Learned estimates of DFT results:

ML-r2SCAN+rVV10 run on trigonal BaMg2As2 (10-11) deposited on trigonal Ta2C (10-10) (remark: this method failed a lab check) finished: work of separation per unit area = 2.14 J m-2